# Neural-network predictions for known or invented materials (not simulated directly)

[ML-DFT-r2SCAN] gold (Fm-3m), isolated Mn solute atom: heat of solution ΔH_sol from the pure element = -0.88 eV